Surrogate-model predictions

ZnF2 (110) with a Ta2Si (101) overlayer | ML-r2SCAN+rVV10 (remark: this method failed a lab check: work of separation) | work per unit area to separate the interface into two free surfaces: 1.25 J m-2
Rh (111)/TiAl-terminated Ti3AlN (111) (antiperovskite type) | ML-r2SCAN+rVV10 (remark: this method has passed no lab check, and failed one on pairs that react) | reversible work per unit area to separate the interface into two free surfaces: 5.98 J m-2